Crystal	Symmetry	Case	Method	VBM depth below vacuum [eV]
GdHF2(0001)	No. 194	-	ML-r2SCAN+rVV10	6.83
CaCl2(001)	No. 8	-	ML-r²SCAN	8.23
LiCuCdGeS4	Pna21	(100) surface	ML-r2SCAN+rVV10	5.35
Ca6TcO8(110)	No. 225	-	ML-r²SCAN	2.88
Cs4CaBr6(11-20)	No. 167	-	ML-r2SCAN+rVV10	5.93
Hf3Np2Ag2SnO16(111)	No. 125	-	ML-r²SCAN	6.47
Bi2B4O9(001)	No. 55	-	ML-r²SCAN	5.44
BaNb2WO6	P-62m	(0001) surface	ML-r²SCAN	1.59
NaCdSeF	Pmma	(110) surface	ML-r²SCAN	5.17
Cs2WO4	I4/mmm	(001) surface	ML-r²SCAN	3.37
LiY2CuSe4	Pmn21	(001) surface	ML-r²SCAN	5.48
Y2Pt2S7(331)	No. 227	-	ML-r2SCAN+rVV10	5.31
MgTiO3(001)	No. 12	-	ML-r2SCAN+U+rVV10	6.89
Sc2O2(SO3)	No. 14	(100) facet	ML-r²SCAN	6.99
BaB2Se4(001)	No. 82	-	ML-r²SCAN	5.38
Y2Hf2O7(001)	No. 96	-	ML-r2SCAN+rVV10	5.78
Sr2H3I(10-11)	No. 164	-	ML-r²SCAN	4.32
Bi2BeO4	P-1	(001) surface	ML-r2SCAN+U+rVV10	5.27
NaHgGaTe3	Cm	(010) surface	ML-r²SCAN	5.25
CoAl7As8(118)	No. 115	-	ML-r²SCAN	5.32
K2S	P-6	(21-31) surface	ML-r2SCAN+rVV10	2.82
Mg2GaGeI3(110)	No. 25	-	ML-r²SCAN	4.96
Ti3CrO6	P2/c	(001) surface	ML-r2SCAN+U	4.33
NaP3(110)	No. 20	-	ML-r²SCAN	4.35
SiOSe(010)	No. 14	-	ML-r²SCAN	6.57
RbLi2BO3	Pnma	(010) surface	ML-r2SCAN+rVV10	4.54
AgCrSnSe4(101)	No. 82	-	ML-r²SCAN	5.55
KIn2TiO3(AlO4)	No. 148	(0001) facet	ML-r2SCAN+U	4.77
CdS(311)	No. 216	-	ML-r²SCAN	5.88
HfPb2O6(100)	No. 65	-	ML-r²SCAN	7.41
Cs6Sn2O7	P-3	(10-10) surface	ML-r²SCAN	3.28
CuBe2BS4(010)	No. 31	-	ML-r2SCAN+rVV10	5.85